# Machine-learning estimates for known or invented materials (not simulated directly)

| Formula | Space group | Method | Bulk modulus [GPa] |
|---|---|---|---|
| NaEu2Zn intermetallic | P4/mmm | ML-r2SCAN+rVV10 | 19.7 |
| AuBS2O8 | Pnn2 | ML-DFT (r2SCAN) | 19.3 |
| LaZr10PdW6 | P1 | ML-DFT (PBEsol) | 130 |
| plutonium tungsten oxide (PuWO5) | Pcca | ML-DFT (r2SCAN) | 131 |
| titanium indium selenide (Ti3InSe) | P2_1/m | ML-DFT (r2SCAN) | 96 |
| Mg3Au4Ga | P4/mmm | ML-DFT (r2SCAN) | 97 |
| LaNi5P | P4/mmm | ML-DFT (r2SCAN) | 141 |
| magnesium aluminum tin arsenide (MgAl3SnAs5) | C222_1 | ML-DFT (r2SCAN) | 66 |
| ScPd3In2 intermetallic | P6_3/mmc | ML-DFT (r2SCAN) | 124 |
| nickel zinc silicide (Ni5Zn2Si) | Cmmm | ML-DFT (r2SCAN) | 196 |
| NiGeTa2Ru2O12 | Cmmm | ML-r2SCAN+rVV10 | 248 |
| Ti8VReRu2B12 | P2/m | ML-DFT (PBEsol) | 267 |
| Sr21La6O26 | R3m | ML-DFT (r2SCAN) | 92 |
| manganese chromium cobalt germanide (Mn3CrCo6Ge2) | Pmm2 | ML-DFT (r2SCAN) | 195 |
| La4Ge2C | I4/mmm | ML-DFT (r2SCAN) | 60 |
| Ta2Mn3Cr9Ge2Ir5 | P21/c | ML-DFT (PBEsol) | 268 |